A fitted model's guesses:

amorphous Ge16Se16Te68
functional: an ML model of a learned potential
volumetric mass density: 5.2 g/cm3

FeCo (110)/InGaAs2 (001) [zincblende (100)], lattice match 4
functional: ML-r2SCAN+rVV10 with HSE06 band edges
remark: this method failed a lab check
n-type barrier height: 0.2 eV

RhCeAs(10-12) surface [P6_3/mmc]
functional: ML-RPBE
E_ads(O) from RPBE: -1.5 eV

LaGa2 on InGaAs2(001)
functional: ML-r2SCAN with HSE06 band edges
remark: this method failed a lab check
n-type barrier height: -0.3 eV

Ir2Cr5B14 [P2_1/m]
functional: ML-r2SCAN
ΔEf: -0.3 eV/atom

LiMg2AlO4 [Pmc21], (010) surface
functional: ML-r2SCAN
ionization potential (IP): 5.4 eV

Ta3Ni3B6RuRh2(001) surface [Imm2]
functional: ML-r2SCAN
WF: 4.7 eV

Pr24Y5Zn2In2Ga3 [P4/mmm]
functional: ML-PBEsol
bulk resistivity at room temperature: 161 micro-ohm cm